Crystal	Symmetry	Theory	Remark	Result
a-Cr (1.851 g/cc)	-	ML-r2SCAN+rVV10	a learned potential made the glass	energy of formation from the elements 0.47 eV per atom
interface of β-(AlxGa1−x)2O3 (x = 0.375) with β-(AlxGa1−x)2O3 (x = 0.75), strained to β-Al0.25Ga1.75O3 (−201)	-	an ML model of a dielectric-dependent hybrid+SOC	this method failed a lab check	ΔE_c (second layer relative to the first layer) 0.64 eV
TiNb4Te2Se6	P63/mmc	ML-HSE	-	estimated energy band gap 0.00 eV
Ge(100) with an IrSi overlayer	-	ML-r2SCAN with HSE06 band edges	this method failed a lab check	n-type SBH 0.63 eV
orthorhombic BaB2Se6(001)/cubic CrN(100) stack	-	ML-r2SCAN+rVV10	this method failed a lab check	work of separation (WoS) 0.59 J/m²
BaAl2Zn2Ni2Pt	#99	ML-r²SCAN	-	intraband plasma frequency 4.74 eV
interface of Ba0.5Sr0.5Sn0.5Ti0.5O3 with BaxPb1−xTiO3 (x = 0.5), strained to Ba0.5Pb0.5TiO3 (001)	-	an ML model of a dielectric-dependent hybrid+SOC	this method failed a lab check	ΔE_c (second layer relative to the first layer) -1.42 eV
amorphous As29Ge27S44	-	ML-r2SCAN+rVV10	a learned potential made the glass	elastic modulus 25.2 GPa